crystal & theory & remark & ε$_s$ \\
\hline
melt-quenched amorphous SiAlZrBON (17.6 at.% Si, 11.6 at.% Al, 5.2 at.% Zr, 3 at.% B, 52.6 at.% O and 10 at.% N) & ML-r²SCAN & a learned potential made the glass & 7.6 \\
melt-quenched amorphous ITZO (Zn:Sn:In = 76:22:2) & ML-r²SCAN & a learned potential made the glass & 13.9 \\
melt-quenched amorphous SiBaAlSrON (21 at.% Si, 10.1 at.% Ba, 7.4 at.% Al, 5.3 at.% Sr, 31.5 at.% O and 24.7 at.% N) & ML-r²SCAN & a learned potential made the glass & 11.0 \\
amorphous Sn50Zr37Hf9In4 oxide & ML-r²SCAN & a learned potential made the glass & 17.5 \\